Surrogate-model predictions

1. P63mc Ru7B3(10-10) on P42/mnm MoO2(100): estimated r2SCAN+rVV10 work of interfacial separation 1.8 J m⁻²
2. R-3m Ba3Nb2O8(0001)/R-3m GaGeTe(0001) interface: estimated r2SCAN+rVV10 work of interfacial separation 0.3 J m⁻²
3. Pm-3m TiTc(100) on Fd-3m LaPt2(110): estimated r2SCAN+rVV10 work of interfacial separation 3.7 J m⁻²
4. I-4 Ni3P(110)/Fm-3m SrCl2(110) interface: estimated r2SCAN+rVV10 (remark: this method failed a lab check: work of separation) work of interfacial separation 0.6 J m⁻²
5. TaSi2(0001)/Pt(111) interface: estimated r2SCAN+rVV10 (remark: this method has passed no lab check, and failed one on pairs that react) work of separation (WoS) 4.5 J m⁻²
6. P6/mmm YCo5(0001)/Fm-3m Rh(100) interface: estimated r2SCAN+rVV10 work of interfacial separation 4.5 J m⁻²
7. Cmmm BiTi8O7(010)/Pm-3m LaPd3(111) interface: estimated r2SCAN+rVV10 work of interfacial separation 1.9 J m⁻²
8. Fm-3m InTe(111)/Fm-3m NbN(100) interface: estimated r2SCAN+rVV10 work of interfacial separation 1 J m⁻²
9. BiOCl(001)/Mo(110) interface: estimated r2SCAN+rVV10 (remark: this method failed a lab check: a work of adhesion's change between two substrates) work of separation (WoS) 0.8 J m⁻²
10. F-43m LiAlGe(110)/I-42d CuInSe2(110) interface: estimated r2SCAN+rVV10 work of interfacial separation 1.5 J m⁻²
11. Fm-3m HfB12(111) on P63/mmc BaAgP(0001): estimated r2SCAN+rVV10 (remark: this method failed a lab check: work of separation) work of interfacial separation 1.3 J m⁻²
12. R-3m Y2C(10-14) on Pm-3m ScPd3(110): estimated r2SCAN+rVV10 work of interfacial separation 2.9 J m⁻²
13. P21/c Pd7Se2(100)/Pm-3m MgPd(100) interface: estimated r2SCAN+rVV10 work of interfacial separation 2.7 J m⁻²
14. P4/mmm FePt(001)/I-42d CuInS2(110) interface: estimated r2SCAN+rVV10 (remark: this method failed a lab check: work of separation) work of interfacial separation 2.3 J m⁻²
15. Pm-3m TmIn3(100)/P63/mmc Zr(10-10) interface: estimated r2SCAN+rVV10 work of interfacial separation 2.9 J m⁻²
16. P-3m1 PdTe2(0001)/Pnma Co2Si(101) interface: estimated r2SCAN+rVV10 work of interfacial separation 2.3 J m⁻²
17. C2/m Ni3Sn4(001)/Imma Ca3GeO(121) interface: estimated r2SCAN+rVV10 (remark: this method failed a lab check: work of separation) work of interfacial separation 1.3 J m⁻²
18. P4/nmm PbClF(001)/F-43m YNiBi(100) interface: estimated r2SCAN+rVV10 work of interfacial separation 0.7 J m⁻²
19. Fm-3m Co2MnSi(111)/P63/mmc Cd(0001) interface: estimated r2SCAN+rVV10 work of interfacial separation 2.4 J m⁻²
20. I4/mcm Co2B(101)/P4/mbm Hf3Si2(111) interface: estimated r2SCAN+rVV10 work of interfacial separation 4.4 J m⁻²
21. P63/mmc TaS2(0001)/Im-3m Na(110) interface: estimated r2SCAN+rVV10 work of interfacial separation 1.8 J m⁻²
22. Cmcm ZrSi2(010)/Pm-3m LuMg(111) interface: estimated r2SCAN+rVV10 work of interfacial separation 3.2 J m⁻²
23. C2/m Ta2Te3(20-1)/R-3m PdCoO2(01-12) interface: estimated r2SCAN+rVV10 work of interfacial separation 0.7 J m⁻²
24. I-4 Zr3Te(101)/Pm-3m ScAl3(110) interface: estimated r2SCAN+rVV10 work of interfacial separation 2.2 J m⁻²
25. Fm-3m Ar(100) on R-3m LiRhO2(0001): estimated r2SCAN+rVV10 work of interfacial separation 0.1 J m⁻²
26. Pm-3n Mo3Ge(100)/Fm-3m PbF2(111) interface: estimated r2SCAN+rVV10 (remark: this method failed a lab check: work of separation) work of interfacial separation 1.3 J m⁻²
27. P4/mmm CuAu(101)/Pm-3m Ti3AlN(110) interface: estimated r2SCAN+rVV10 work of interfacial separation 3.7 J m⁻²
28. P63/mmc MoTe2(0001) on Immm K2PtS2(011): estimated r2SCAN+rVV10 work of interfacial separation 0.3 J m⁻²
29. TaN-terminated Ta2N(11−21)/Pt(111) interface: estimated r2SCAN+rVV10 (remark: this method has passed no lab check, and failed one on pairs that react) work of separation (WoS) 5 J m⁻²
30. Fddd TiSi2(111)/P-3m1 BaMg2Sb2(10-11) interface: estimated r2SCAN+rVV10 (remark: this method failed a lab check: work of separation) work of interfacial separation 1 J m⁻²
31. Fm-3m PrH2(111)/P63/mmc RhTe(10-11) interface: estimated r2SCAN+rVV10 work of interfacial separation 2.1 J m⁻²
32. Fm-3m TiN(100)/Fm-3m Ar(100) interface: estimated r2SCAN+rVV10 (remark: this method failed a lab check: work of separation) work of interfacial separation 0.2 J m⁻²